ML-r²SCAN gives orthorhombic SrAg<sub>2</sub>TiTe<sub>4</sub> (strontium silver titanium telluride) in I222, No. 23 an E(VB) − E(VB−1) of 1.30 eV. ML-r²SCAN+rVV10 predicts that cubic MgAl<sub>2</sub>Te<sub>4</sub> (magnesium aluminum telluride) in Fd-3m, No. 227 has an E(VB) − E(VB−1) of 0.00 eV.